Machine-learning estimates, not calculations

## AlN in #186, vacancy-assisted diffusion of substitutional Re on Al sites, wurtzite, triply negative
ML-r2SCAN results
migration barrier: 2.85 eV

## ferroelectric orthorhombic HfO<sub>2</sub>, Hf vacancy adjacent to a Lu-for-Hf substitution
ML-HSE06 results
remark: shallow levels aren't counted
transition level above valence band (-1/-2): 1.87 eV